ML-r²SCAN predicts that VPt3/InGaAs2(001) has an interfacial energy γ of 0.62 J m-2.

ML-r²SCAN predicts that TaNi2/SiGe(110) has an interfacial energy γ of 0.44 J m-2.

ML-r²SCAN gives IrO2/CdZnTe2(110) an interfacial energy γ of -0.52 J m-2.

ML-r²SCAN predicts that Y2C on Ga2AsSb(001) has an interfacial energy γ of -1.65 J m-2.

ML-r²SCAN gives Lu3Si5/6H-SiC(000-1) an interfacial energy γ of 1.30 J m-2.

ML-r²SCAN gives AuCu3/Si(100) an interfacial energy γ of 0.76 J m-2.

ML-r²SCAN predicts that Be on O-terminated diamond(111) has an interfacial energy γ of -6.99 J m-2.

ML-r²SCAN gives HfC/c-BN(001) an interfacial energy γ of 4.07 J m-2.

ML-r²SCAN predicts that Ti3Au/In2AsP(110) has an interfacial energy γ of -0.24 J m-2.

ML-r²SCAN predicts that Pd2Ge/BeTe(110) has an interfacial energy γ of 1.11 J m-2.

ML-r²SCAN predicts that RhGa on CdSe(10-10) has an interfacial energy γ of 0.97 J m-2.

ML-r²SCAN predicts that Ga/CdSe(0001) has an interfacial energy γ of 0.20 J m-2.